Rough figures, taken from calculations and perturbed at random

The (Hf_{Zr} + La_{Zr}) complex in baddeleyite (zirconia) was studied in approximate HSE06, where its (0/1-) acceptor level above the valence band equals 0.9 eV.
The (C_{O} + La_{Hf}) complex in monoclinic HZO (HfZrO4) (#7) (an ordered alloy) was studied in approximate HSE06, where its association energy ((C_{O}–La_{Hf}) (q = -1) formed from C_{O} (q = 0) + La_{Hf} (q = -1), energy cost of separating the pair) equals 0.79 eV.
Within approximate HSE06, Ge on C's site next to O on C's site in C (Fd-3m) is found to have an association energy (neutral pair from neutral constituents, energy cost of separating the pair) of 2.34 eV.
Within approximate HSE06, the (P_{Si} + Y_{Hf}) complex in tetragonal hafnium silicate (HfSiO4) (#141) is found to have a (0/2-) transition level below the conduction band of 1.11 eV.
The (P_{Si} + H_{i}) complex in zircon (ZrSiO4) was studied in approximate HSE06, where its association energy ((P_{Si}–H_{i}) (q = -2) formed from P_{Si} (q = -1) + H_{i} (q = -1), energy cost of separating the pair) equals 0 eV.
The (S_{O} + V_{O}) complex in β-gallium oxide was studied in approximate HSE06 (remark: S_O–v_O(+6) may not be converged; the host may rearrange around S_O–v_O(+6); S_O(+4) may not be converged; the host may rearrange around S_O(+4)), where its association energy ((S_{O}–V_{O}) (q = +6) formed from S_{O} (q = +4) + V_{O} (q = +2), energy cost of separating the pair) equals -1.6 eV.
Within approximate HSE06, O on S's site next to Se on S's site in 2H-MoS2 (P63/mmc) is found to have an association energy (neutral pair from neutral constituents, energy cost of separating the pair) of -0.03 eV.
Within approximate HSE06, interstitial H (H_{i}) diffusion in anatase titanium dioxide (#141) (singly positive) is found to have a migration energy in the (0 0 1) plane of 0.37 eV.
Interstitial As (As_{i}) diffusion in bixbyite scandium oxide (#206) (net charge +5) was studied in approximate r2SCAN (remark: r2SCAN's barrier changed by -0.57 eV from the smaller supercell to the larger, so it may not be converged in the cell's size), where its E_m (3D) equals 1.35 eV.
Within approximate r2SCAN, interstitial H (H_{i}) diffusion in fcc rhodium (#225) is found to have an E_m (3D) of 0.47 eV.
Within approximate HSE06, the (Hf_{In} + Mo_{In}) complex in c-indium oxide is found to have an association energy ((Hf_{In}–Mo_{In}) (q = +3) formed from Hf_{In} (q = +1) + Mo_{In} (q = +2), energy cost of separating the pair) of -0.83 eV.
Within approximate HSE06, the (Ga_{Zn} + Li_{Zn}) complex in wurtzite zinc oxide (remark: Li_Zn probably holds its hole too weakly here) is found to have an association energy (Fermi energy at mid-gap, energy cost of separating the pair) of 0.46 eV.
The (P_{Si} + V_{O}) complex in alpha-quartz silica was studied in approximate HSE06, where its association energy ((P_{Si}–V_{O}) (q = -1) formed from P_{Si} (q = -1) + V_{O} (q = 0), energy cost of separating the pair) equals 1.26 eV.
Within approximate HSE06, Ti on Hf's site next to Zr on Hf's site in monoclinic HfO2 (P21/c) is found to have an association energy ((Ti_{Hf}–Zr_{Hf}) (q = -1) formed from Ti_{Hf} (q = -1) + Zr_{Hf} (q = 0), energy cost of separating the pair) of -0.07 eV.
Within approximate r2SCAN, interstitial Fe (Fe_{i}) diffusion in rutile tin dioxide (#136) (doubly positive, unpaired electrons: 4) (remark: In r2SCAN, at the highest saddle, a mostly filled level lies 0.29 eV above the host's conduction edge, so with that method's gap the defect may not hold this charge there) is found to have an E_m along [0 0 1] of 0.41 eV.
The (V_{O} + V_{O}) complex in hexagonal lanthanum oxide was studied in approximate HSE06, where its association energy ((V_{O}–V_{O}) (q = +3) formed from V_{O} (q = +1) + V_{O} (q = +2), energy cost of separating the pair) equals 0 eV.